However they are worded, all statements below give machine-learned estimates of the named method's results, not calculations or measurements. Some random noise has been added.

Based on ML-HSE06, the pair dissociation energy (energy needed to split the neutral pair into isolated neutral defects) for the Ti-on-Si substitution immediately neighbouring Ru occupying one Si site in Si is estimated at 1.2 eV.
In the ML-HSE06 description of the complex formed when an interstitial Co atom joins a dopant-vacancy complex of composition Zn4V in Ge (remark: all defects neutral), the stepwise interstitial binding energy is 1.3 eV.
The ML-r2SCAN interface segregation energy (lowest-energy interface site minus semiconductor bulk site) for one Ru atom in an interstitial position at the amorphous HfSiO4/Si(001) interface (remark: an idealized interface; a learned potential made the glass) is 0.18 eV.
According to ML-HSE06, the pairwise binding energy for the first-neighbour pair formed by interstitial N and Na occupying one Si site in Si (remark: all defects neutral) equals about 2.4 eV.
Q: What is the ML-r2SCAN work of separation (relaxed, with the impurity staying on whichever surface gives the lower energy) for Au(001)/tugarinovite-type MoO2(010) with 10.5 atoms/nm² of C between film and substrate (remark: not checked against measurements)? A: 0.05 J/m2.
Next is the As_Ge substitutional defect at the buried interface of TiCu2Al-covered Ge(111) (remark: an idealized interface), where ML-r2SCAN puts the bulk-to-interface transfer energy (dopant energy at the best interface site minus that in the semiconductor) at about -1.49 eV.
